These calculated values have been blurred a little, so none is exact

Formula	Symmetry	System	Theory	Remark	Result
polar orthorhombic HfO2	-	1NN complex of Mg on the Hf sublattice with the Ti_Hf substitutional defect	approximate HSE06	-	-2/-3 charge-state transition energy above the VBM 4.34 eV
HfZrO4	Pc	Ta on Hf's site, an ordered alloy	approximate HSE06	-	transition level above valence band (+1/0) 4.43 eV
4H-SiC	P63mc	Be_Si substitutional defect and Be at a site normally held by Si side by side	approximate HSE06	Be_Si–Be_Si(0) may not be converged; Be_Si–Be_Si can rearrange into a lower defect	transition level for 0/-1 relative to the VBM 0.94 eV